Estimated by a model fitted to DFT

ML-predicted HSE06 predicts that the nearest-neighbour pair of Si on the Al sublattice and the Li_Al substitutional defect in α-Al2O3 (space group R-3c) has a pair binding energy for a Fermi level at the valence band's top of -0.16 eV.
surrogate HSE06 predicts that the Si_Ge-Sn_Ge complex in quartz-type GeO2 has a binding energy for all-neutral constituents of 0.05 eV.
surrogate HSE06 gives the S_N-O_i complex in wurtzite GaN a Fermi-level-dependent binding energy at the valence band's top of -0.4 eV.
ML-r2SCAN gives Ga_int [-1] in YF3 (space group Pnma) (orthorhombic) a migration energy of 0.75 eV.
estimated HSE06 predicts that interstitial Cu paired with the Ga_Si substitutional defect at nearest-neighbour distance in orthorhombic Si2N2O has a pair binding energy at total charge 0 of 1.14 eV.
ML-predicted HSE06 predicts that a nearest-neighbor pair of a Sb atom occupying a Si site and Ge substituting for Si in beta-Si3N4 (space group P63/m) has a binding energy evaluated at the valence band's top of -0.04 eV.
estimated r2SCAN gives Cl substituting O and migrating via a O vacancy [+3] in Y2O3 (bixbyite) a kinetic barrier to long-range diffusion of 1.81 eV.
surrogate HSE06 predicts that substitutional Nb on the In site adjacent to a single As atom replacing P in zinc-blende InP has a binding energy, neutral complex from neutral partners of 0.23 eV.
estimated HSE06 predicts that Al occupying one Zr site with one In atom in place of a host Zr atom as its nearest neighbour in monoclinic ZrO2 (space group P21/c) has a binding energy of the +1 complex of 1.46 eV.
ML-predicted HSE06 predicts that C on the Ga sublattice immediately neighbouring one Li atom in place of a host Ga atom in β-Ga2O3 has a binding energy in the neutral charge state of 4.2 eV.
surrogate r2SCAN predicts that the +1 state of interstitially diffusing Au in CaF2 (space group Fm-3m) (fluorite-type) has a hopping barrier for long-range diffusion of 1.32 eV.
estimated HSE06 gives the Sn_Mo-V_S complex in 2H-MoS2 (space group P63/mmc) a binding energy (positive if they attract) (Sn_Mo(-1) + v_S(0) → Sn_Mo–v_S(-1)) of 0.86 eV.
ML-predicted HSE06 hybrid DFT gives a pair made of a K interstitial defect and a vanadium interstitial defect in ceria (CeO2) (space group Fm-3m) (remark: shallow levels aren't counted) a (0/+1) level relative to the valence band maximum of 3.18 eV.
ML-estimated r2SCAN predicts that the +3 state of interstitially diffusing Cr in litharge-type SnO has a rate-limiting migration barrier of 1.02 eV.
ML-HSE06 predicts that Pd on Si's site next to interstitial Ni in diamond cubic Si has a binding energy of the 0 complex of 0.5 eV.
ML-HSE06 predicts that a nearest-neighbor pair of a silicon vacancy and nitrogen on the oxygen site in low quartz (SiO2) (remark: shallow levels aren't counted) has a ε(0/-1) above the valence band maximum of 3.77 eV.
surrogate HSE06 gives barium migration by the vacancy mechanism in SiC (space group F-43m) (3C, on C's site, paired with a vacancy of C, charge 0) a kinetic barrier to long-range diffusion of 4.8 eV.
surrogate HSE06 predicts that interstitial N and a single F interstitial side by side in 2H-WSe2 (remark: shallow levels aren't counted) has a thermodynamic +1/0 level above the valence band of 0.46 eV.
ML-predicted HSE06 gives the Ta_Hf-Ni_i complex in polar orthorhombic HfO2 (remark: shallow levels aren't counted) a ε(+2/+1) − E_V of 2.92 eV.
surrogate HSE06 gives the B_In-Si_In complex in bixbyite In2O3 (space group Ia-3) a defect-pair binding energy for B_In(+1) + Si_In(+1) → B_In–Si_In(+2) of 0.66 eV.
surrogate HSE06 predicts that a nearest-neighbor pair of N substituting for O and La substituting for Hf in hafnon, HfSiO4 has a binding energy with pair and constituents neutral of 1.66 eV.
ML-HSE06 gives the first-neighbour pair formed by a single Ni interstitial and the Mn-on-Al substitution in 2H-AlN a fixed-charge binding energy (q = 0) of 1.3 eV.
surrogate HSE06 gives the first-neighbour pair formed by the Mg-on-Zn substitution and Li substituting for Zn in zinc-blende ZnSe (space group F-43m) a binding energy associated with Li_Zn(-1) + Mg_Zn(0) → Li_Zn–Mg_Zn(-1) of 0.03 eV.
ML-predicted HSE06 predicts that Mg at a Hf site beside In on the Hf site in HfZrO4 (space group Pc) (an ordered alloy) has a complex binding energy, In_Hf(-1) + Mg_Hf(0) → In_Hf–Mg_Hf(-1) of 0.76 eV.
surrogate HSE06 predicts that substitutional Re on the Sr site adjacent to Mg substituting for Sr in tetragonal SrTiO3 (remark: shallow levels aren't counted) has a CBM-referenced depth of ε(+2/+1) of 0.67 eV.
ML-HSE06 gives the Mo_Be-O_i pair in wurtzite BeO (space group P63mc) a binding energy (positive if they attract) (Mo_Be(+2) + O_i(0) → Mo_Be–O_i(+2)) of 0.24 eV.
ML-estimated HSE06 predicts that the B_Si-Co_i pair in zinc-blende SiGe (an ordered alloy) has a binding energy when E_F lies at the valence band's top of 0.5 eV.
surrogate r2SCAN predicts that vacancy-mediated N diffusion in ZnS (space group F-43m) (zinc-blende, on S's site, paired with a vacancy of S, charge -1) has an activation energy for migration of 2.61 eV.
ML-hybrid DFT (HSE06) gives a defect pair of a S substitutional and a vanadium substitutional in diamond (C) an Eb (neutral defects, isolated defects minus complex) of 2.24 eV.
estimated HSE06 predicts that Sn on the Ga sublattice next to Mn occupying one Ga site in CuAu-type InGaAs2 (an ordered alloy) has a binding energy (positive if they attract) (between neutral defects) of 0.73 eV.
surrogate HSE06 gives a complex of an Al atom occupying a Ge site and substitutional Lu on the Ge sublattice in germanium a binding energy of the pair in charge state 0 of 0.73 eV.